Rough figures, taken from calculations and perturbed at random.

Applied to Si-site Ga at the junction of amorphous Ti0.62(Si,Ge)0.38 with Si0.5Ge0.5 (sample no. 1, layer 4, site no. 1, local environment: 2 Ge, 2 Si), approximate HSE06 + SOC gives the segregation energy E_seg from the bulk as -0.4 eV.
[approximate r²SCAN (VASP, relaxed)] The segregation energy E_seg from the bulk for Si-site Al at the junction of amorphous Ti0.50(Si,Ge)0.50 with Si0.5Ge0.5 (sample no. 2, layer 5, site no. 1, local environment: 2 Ge, 2 Si) is -0.34 eV.
For the segregation energy E_seg from the bulk of substitutional P on Si site 3 of plane 3, with 4 Si nearest neighbors, in sample 2 of an amorphous Co0.50Si0.50 contact to Si, approximate r²SCAN (VASP, relaxed, cells: 2) yields -0.68 eV.
Estimated segregation energy E_seg from the bulk for Ga for Si in plane 4 (site 4, with 4 Si as neighbours) at a contact of amorphous Ti0.33Si0.67 on Si, sample 1 (approximate r²SCAN (VASP, relaxed, k points: 4)): -0.21 eV.
[approximate r²SCAN (VASP, relaxed)] The segregation energy E_seg from the bulk for an amorphous Ti0.50(Si,Ge)0.50 contact on Si0.5Ge0.5 (sample 17) with P next to 2 Ti, 3 Ge and 1 Si atoms at void site 2 of the film is -1.1 eV.
What does approximate r²SCAN (VASP, relaxed, force limit: 0.01) give for the segregation energy E_seg from the bulk of the Si/amorphous Ti0.50Si0.50 interface (sample 14) with Se in place of Si at site 3 of layer 1 (neighboring atoms: 4 Ti and 2 Si)? -1.58 eV.
Note that the approximate HSE06 (VASP, unrelaxed) segregation energy E_seg from the bulk for interstitial Al in the amorphous film of an a-Ti0.50Si0.50/Si contact (site 1, 2 Ti and 6 Si neighbors, wide sample 3) is 0.25 eV.
Estimated segregation energy E_seg from the bulk for the indium impurity occupying germanium site 3 in plane 4, surrounded by 3 Ge and 1 Si, at an amorphous Ti0.50(Si,Ge)0.50 contact on Si0.5Ge0.5 (sample 3) (approximate HSE06 + SOC): about -0.21 eV.
Evaluating the segregation energy E_seg from the bulk for substitutional Ga on Si site 1 of plane 2, with 4 Si nearest neighbors, in sample 2 of an amorphous Ti0.33Si0.67 contact to Si with approximate r²SCAN (Ansatz, unrelaxed) gives about -0.18 eV.
